Mg2NCl (magnesium nitride chloride) (space group I41/amd); ML-r2SCAN; predicted energy band gap 3.11 eV